Rough figures, taken from calculations and perturbed at random

According to approximate r2SCAN, interstitial Pd (Pd_i) diffusion in zinc-blende BN (neutral charge state) has a migration barrier (in all three dimensions) of 2.21 eV.
According to approximate HSE06, Hf migration by the interstitial mechanism in TiO2 (space group I41/amd) (anatase, charge +4) has a migration barrier (in all three dimensions) of 2.24 eV.
According to approximate r2SCAN, interstitial Al (Al_i) diffusion in fluorite-type CaF2 (1+ charge state) has a migration barrier (in all three dimensions) of 2 eV.
At the approximate r2SCAN level, Al migration by the interstitial mechanism in GaSb (space group F-43m) (zinc-blende, charge +1) shows a migration barrier (in all three dimensions) of 1.57 eV.
According to approximate HSE06, interstitial Si (Si_i) diffusion in rutile GeO2 (2+ charge state) (remark: At the lowest form or the saddle a carrier is only weakly bound, and spreads over much of the supercell) has a migration barrier (along [0 0 1]) of 1.8 eV.
At the approximate HSE06 level, interstitial Sn (Sn_i) diffusion in β-Si3N4 (2+ charge state) shows a migration barrier (along [0 0 1]) of 0.04 eV.
According to approximate HSE06, interstitial Mg (Mg_i) diffusion in wurtzite BeO (2+ charge state) (remark: In r2SCAN a form with the displaced host atom further from the guest, or the host further rearranged, lies up to 0.2 eV below the lowest compact form) has a migration barrier (within the (0 0 1) plane) of 0.88 eV.
According to approximate r2SCAN, interstitial Ge (Ge_i) diffusion in cuprite Cu2O (2+ charge state) has a migration barrier (in all three dimensions) of 0.19 eV.
According to approximate HSE06, C migration by the interstitial mechanism in GaP (space group F-43m) (zinc-blende, charge +2) has a migration barrier (in all three dimensions) of 0.87 eV.
At the approximate HSE06 level, Ge migration by the interstitial mechanism in Y2O3 (space group Ia-3) (bixbyite, charge +4) shows a migration barrier (in all three dimensions) of 2.28 eV.
According to approximate r2SCAN, interstitial Na (Na_i) diffusion in orthorhombic Si2N2O (1+ charge state) has a migration barrier (along [0 0 1]) of 0.33 eV.
At the approximate HSE06 level, interstitial Ar (Ar_i) diffusion in zinc-blende InP (neutral charge state) shows a migration barrier (in all three dimensions) of 0.59 eV.
According to approximate HSE06, interstitial Si (Si_i) diffusion in ordered crystalline ZnGaInO4 (4+ charge state) (remark: In r2SCAN a form with the displaced host atom further from the guest, or the host further rearranged, lies up to 0.4 eV below the lowest compact form) has a migration barrier (along [0 1 0]) of 1.97 eV.
According to approximate r2SCAN, Sb migration by the interstitial mechanism in Y3Al5O12 (space group Ia-3d) (garnet, charge +5) (remark: In r2SCAN a form with the displaced host atom further from the guest, or the host further rearranged, lies up to 0.6 eV below the lowest compact form) has a migration barrier (in all three dimensions) of 2.49 eV.
At the approximate r2SCAN level, V_Mg-mediated Ga_Mg diffusion in rock-salt MgO (1- charge state) shows a migration barrier (in all three dimensions) of 2.36 eV.
According to approximate r2SCAN, Ga migration by the vacancy mechanism in Al2O3 (space group C2/m) (θ-phase, on Al's site, paired with a vacancy of Al, charge -3) has a migration barrier (along [0 1 0]) of 2.7 eV.
According to approximate HSE06, vanadium migration by the interstitial mechanism in HfO2 (space group P21/c) (monoclinic, charge +2, unpaired electrons: 3) has a migration barrier (along [1 0 1]) of 2.72 eV.
At the approximate r2SCAN level, interstitial Sb (Sb_i) diffusion in zinc-blende CdTe (1+ charge state) (remark: The search reached its limit of time before it had tried every likely hop, so a lower path is likelier than usual) shows a migration barrier (in all three dimensions) of 0.85 eV.